Formula  Symmetry  Theory  Result
Ag3 Mg3 Sn2  Pmmm, orthorhombic  ML-r²SCAN  longitudinal sound velocity 3.7 km s⁻¹
ZrBe12  I4/mmm  ML-r²SCAN  cohesive energy Ec including the spin-orbit interaction 4.1 eV per atom
CdCoCu2Cl8  C2/c  ML-r2SCAN+U+rVV10  mean atomic volume 22 Å^3/atom
O2 Rb2 Zn1  P2_12_12_1, orthorhombic  ML-HSE  predicted lowest direct bandgap 3.4 eV